Surrogate-model predictions

Task: estimate the ML-estimated HSE06 result for a Si self-interstitial complexed with vanadium in an interstitial position in Si.
Answer: binding energy Eb for neutral pair from neutral constituents (> 0 is attractive) 2.46 eV

Task: estimate the ML-estimated HSE06 result for the (Be(i)–F(i)) defect complex in gallium nitride (GaN).
Answer: binding energy Eb for Be(i) (q = +2) + F(i) (q = -1) ⇌ (Be(i)-F(i)) (q = +1) (> 0 is attractive) 1.62 eV

Q: What does estimated HSE06 give for the (Ge(Sr)–Ni(Sr)) defect complex in antiferrodistortive SrTiO3 (remark: shallow levels aren't counted)?
A: The transition level ε(-2/-1) measured from the VBM is 3.14 eV.

Q: What does ML-predicted r2SCAN give for Al migration by the interstitial mechanism in C (Fd-3m) (diamond-cubic, charge -1)?
A: The migration barrier is 3.18 eV.

Q: What does ML-estimated r2SCAN give for C interstitial migration in α-quartz GeO2 (net charge +4)?
A: The migration barrier is 1.34 eV.

Task: estimate the estimated HSE06 result for As migration by the interstitial mechanism in Y2O3 (Ia-3) (bixbyite, charge +1).
Answer: migration barrier 1.11 eV

Task: estimate the ML-HSE06 result for the (B(Sn)–Mn(i)) defect complex in cassiterite (SnO2).
Answer: binding energy Eb for neutral pair from neutral constituents (> 0 is attractive) 3.72 eV

Task: estimate the ML-HSE06 result for the (As(N)–Li(Al)) defect complex in aluminum nitride (AlN) (remark: shallow levels aren't counted).
Answer: transition level ε(+1/+2) measured from the VBM 1.7 eV